* tetragonal NaPtGa (space group P4/nmm, tetragonal), (001)-oriented surface: ML-RPBE *CO adsorption energy ΔE from RPBE -0.27 eV
* monoclinic Rh2Al9 (space group P2/m, monoclinic): ML-PBEsol room-temperature resistivity 25.5 μΩ·cm
* tetragonal La3GdTa4O16 (space group I422, tetragonal), (211)-oriented surface: ML-r2SCAN γ_surf 1.18 J m-2
* AlGaN (Al fraction 0.625)/MgZnO (Mg fraction 0.1875) heterostructure (substrate: ZnO(0001)): ML-HSE06 + SOC (remark: this method failed a lab check) conduction band offset Ec(Mg0.1875Zn0.8125O) − Ec(Al0.625Ga0.375N) -0.81 eV
* triclinic AgTl7Mo2O10 (space group P1, triclinic): ML-G0W0 with spin-orbit coupling estimated Eg 3.16 eV
* monoclinic ZnGa2SiP4 (space group Pc, monoclinic), (101)-oriented surface: ML-RPBE Cl adsorption energy (RPBE) -0.43 eV
* glassy Zr26.2Sr10.7O63.1: ML-r2SCAN+rVV10 (remark: a learned potential made the glass) Young's modulus of elasticity 103 GPa
* tetragonal InAsH2F4 (space group I4/mcm, tetragonal): ML-r2SCAN formation energy -1.61 eV per atom